Machine-learning estimates

ML-r2SCAN gives As2AuHf6 (No. 189) a highest plasma frequency of 5.22 eV.
ML-r2SCAN predicts that V2Ge3Au2 (P-1) has a highest plasma frequency of 2.83 eV.